Formula	Symmetry	Theory	Elastic constant (C33) [GPa]
monoclinic Al1 O5 Sr1 Ta1	C2/c, monoclinic	ML-DFT (r2SCAN)	244